Machine-learning estimates, not calculations

With ML-r²SCAN+rVV10, we obtain for Fm-3m Cu(110) on a F-43m TbNiSb(110) substrate (remark: this method failed a lab check: work of separation) an ideal work of separation (W_sep) of 2.54 J/m².
Calculations on I41/a CaZnF4(001) on Pnma Sr3GeO(010) with ML-r²SCAN+rVV10 yield an ideal work of separation (W_sep) of 1.45 J/m².
Calculations on Pm-3m HoMg(110) on Pm-3m FeRh(110) with ML-r²SCAN+rVV10 yield an ideal work of separation (W_sep) of 3.09 J/m².
Calculations on Cmcm BaPd(010) on C2/m CuAl(001) with ML-r²SCAN+rVV10 yield an ideal work of separation (W_sep) of 1.58 J/m².
Calculations on Pm-3m HoTl(100) on a P4/mmm TiAl(101) substrate with ML-r²SCAN+rVV10 yield an ideal work of separation (W_sep) of 2.75 J/m².
With ML-r²SCAN+rVV10, we obtain for P6_3/mmc Sr(10-11) on an I4/mcm CoSn2(101) substrate an ideal work of separation (W_sep) of 1.61 J/m².
Calculations on R-3m Bi3Se4(0001) on a P6/mmm NdGa2(10-11) substrate with ML-r²SCAN+rVV10 yield an ideal work of separation (W_sep) of 1.44 J/m².
Calculations on P6/mmm YCo5(11-21) on P63/mmc Zr(0001) with ML-r²SCAN+rVV10 yield an ideal work of separation (W_sep) of 4.22 J/m².
With ML-r²SCAN+rVV10, we obtain for F-43m GaSb(111)A on R-3m SnSb2Te4(0001) an ideal work of separation (W_sep) of 0.37 J/m².
Calculations on P4/mmm MnIr(110) on a Cc Cu2SnS3(010) substrate with ML-r²SCAN+rVV10 (remark: this method failed a lab check: work of separation) yield an ideal work of separation (W_sep) of 2.48 J/m².
Calculations on R-3m Bi(0001) on a P4/nmm BiOBr(001) substrate with ML-r²SCAN+rVV10 (remark: this method failed a lab check: work of separation) yield an ideal work of separation (W_sep) of 0.31 J/m².
Calculations on Sr(111) on ZrC(110) (rock salt structure) with ML-r²SCAN+rVV10 (remark: this method has passed no lab check, and failed one on pairs that react) yield a separation work of 2.39 J/m².
With ML-r²SCAN+rVV10, we obtain for P4/mmm TiAl(110) on a P6_3/mcm Sc5Si3(10-10) substrate an ideal work of separation (W_sep) of 2.75 J/m².
Calculations on P2_1/m TaS3(10-1) on a Fm-3m Pb(100) substrate with ML-r²SCAN+rVV10 yield an ideal work of separation (W_sep) of 0.42 J/m².
Calculations on Cmcm NiB(010) on I-42d CuBSe2(110) with ML-r²SCAN+rVV10 (remark: this method failed a lab check: work of separation) yield an ideal work of separation (W_sep) of 0.85 J/m².
Calculations on Pmn2_1 TaIrTe4(001) on an Im-3m Li(110) substrate with ML-r²SCAN+rVV10 yield an ideal work of separation (W_sep) of 1.21 J/m².
Calculations on P-3m1 SrMg2As2(10-11) on P21/c HfO2(10-1) with ML-r²SCAN+rVV10 yield an ideal work of separation (W_sep) of 1.26 J/m².
With ML-r²SCAN+rVV10, we obtain for Cmcm HfSi2(021) on a Pm-3m LaZn(110) substrate an ideal work of separation (W_sep) of 2.63 J/m².
Calculations on CuAu(101) on top of tugarinovite-structured MoO2(100) with ML-r²SCAN+rVV10 (remark: this method has passed no lab check, and failed one on pairs that react) yield a separation work of 1.28 J/m².
With ML-r²SCAN+rVV10, we obtain for Pmn2_1 Cu3AsS4(010) on an I4_1/amd GdVO4(100) substrate an ideal work of separation (W_sep) of 0.72 J/m².
With ML-r²SCAN+rVV10, we obtain for R-3m PtCoO2(01-12) on a Pnma GeSe(100) substrate (remark: this method failed a lab check: work of separation) an ideal work of separation (W_sep) of 0.96 J/m².
Calculations on Pm-3m HoHg(111) on Pm-3m YZn(100) with ML-r²SCAN+rVV10 yield an ideal work of separation (W_sep) of 2.53 J/m².
With ML-r²SCAN+rVV10, we obtain for P-3m1 Ta2C(10-10) on a P4/mmm FePt(001) substrate an ideal work of separation (W_sep) of 6.37 J/m².
Calculations on P6/mmm LaCu2(0001) on a Pm-3m Cu3Au(100) substrate with ML-r²SCAN+rVV10 yield an ideal work of separation (W_sep) of 3.1 J/m².